Learned estimates of DFT results for materials that may not exist (not first-principles results):

With ML-r²SCAN+U, we obtain for ZnBaOSe (R3m, no. 160) (at T = 300 K) an isotope-pure lattice thermal conductivity (LTC) of 4.4 W m-1 K-1.
With ML-DFT-r2SCAN, we obtain for InZnKSe₃ (P2₁/m, no. 11) (at T = 300 K) an isotope-pure lattice thermal conductivity (LTC) of 1.24 W m-1 K-1.